Surrogate-model predictions

- Im-3m Ta(110) on F-43m CuBr(111)A: ML-predicted r2SCAN+rVV10 (remark: this method failed a lab check: work of separation) ideal work of separation 2.1 J m⁻²
- B2 ErMg(100)/hexagonal GaN(10-10): ML-predicted r2SCAN+rVV10 (remark: this method failed a lab check: work of separation) ideal work of separation 3 J m⁻²